Compound  Symmetry  Theory  Workfunction [eV]
hexagonal Hf-Sn compound Hf5Sn3 (21-30) surface  No. 193  ML-DFT (r2SCAN)  4.3